| compound | space group | system | theory | heat of solution from its element [eV] |
|---|---|---|---|---|
| magnesium | Im-3m, no. 229 | dilute Nb impurity | ML-r²SCAN | 1.2 |
| Pd | Fm-3m | dilute Cu solute | ML-r²SCAN | -0.2 |
| aluminum | - | dilute Pd impurity | ML-r²SCAN | -1.5 |
| Ca | Im-3m | dilute Au solute | ML-r²SCAN | -0.9 |